Estimated by a model fitted to DFT

According to estimated r2SCAN+rVV10, NiAs-type RhTe (10-11) covered by orthorhombic PtSi (100) has a work of separation (WoS) of 2.4 J/m^2.
At the estimated r2SCAN+rVV10 level, cubic CsPbBr3 (110) covered by cubic C (100) shows a work of separation (WoS) of 0.7 J/m^2.